Predictions of a model fitted to DFT for possibly hypothetical materials:

At the ML-r²SCAN level, the (100) surface of Sr9P2S6 [Pnma] shows a surface energy of 0.57 J/m². According to ML-r²SCAN, the (102) face of tetragonal ordered Hf0.75Zr0.25O2 [P4/mmm] has a surface energy of 1.25 J/m².